Learned estimates of DFT results.

1. Pb(110)/1L MoSSe (Se side down) junction: ML-r2SCAN+rVV10 with HSE06 band edges (remark: this method failed a lab check) n-type barrier height 0.6 eV
2. monolayer SnS on NiSi2(111): ML-r2SCAN+rVV10 with HSE06 band edges (remark: this method failed a lab check) n-type barrier height 1.0 eV
3. Ni(100)/1L Sb₂Te₃ junction: ML-r2SCAN+rVV10 with HSE06 band edges (remark: this method failed a lab check) n-type barrier height -0.2 eV
4. VS₂/1L α-In₂Se₃ (octahedral In down) junction: ML-r2SCAN+rVV10 with HSE06 band edges (remark: this method failed a lab check) n-type barrier height 0.2 eV
5. As(011̄2)/1L BiOI junction: ML-r2SCAN+rVV10 with HSE06 band edges (remark: this method failed a lab check) n-type barrier height -0.2 eV
6. monolayer phosphorene on Sc(0001): ML-r2SCAN+rVV10 with HSE06 band edges (remark: this method failed a lab check) n-type barrier height 0.8 eV
7. monolayer arsenene on Ir(111): ML-r2SCAN+rVV10 with HSE06 band edges (remark: this method failed a lab check) n-type barrier height 0.9 eV
8. Pb(111)/1L MoSSe (S side down) junction: ML-r2SCAN+rVV10 with HSE06 band edges (remark: this method failed a lab check) n-type barrier height 0.2 eV
9. Al(100)/1L SnS₂ junction: ML-r2SCAN+rVV10 with HSE06 band edges (remark: this method failed a lab check) n-type barrier height 0.7 eV
10. TaN(100)/1L SnS₂ junction: ML-r2SCAN+rVV10 with HSE06 band edges (remark: this method failed a lab check) n-type barrier height 0.3 eV
11. RhTe₂/1L GaSe junction: ML-r2SCAN+rVV10 with HSE06 band edges (remark: this method failed a lab check) n-type barrier height 1.5 eV
12. monolayer MoS2 on Mg(0001): ML-r2SCAN+rVV10 with HSE06 band edges (remark: this method failed a lab check) n-type barrier height 0.4 eV
13. In(101)/1L TiS₃ junction: ML-r2SCAN+rVV10 with HSE06 band edges (remark: this method failed a lab check) n-type barrier height 0.2 eV
14. Sc(0001)/1L GaS junction: ML-r2SCAN+rVV10 with HSE06 band edges (remark: this method failed a lab check) n-type barrier height 1.6 eV
15. Pd(111)/1L PtSe₂ junction: ML-r2SCAN+rVV10 with HSE06 band edges (remark: this method failed a lab check) n-type barrier height 1.2 eV
16. monolayer SnSe2 on Al(111): ML-r2SCAN+rVV10 with HSE06 band edges (remark: this method failed a lab check) n-type barrier height 0.4 eV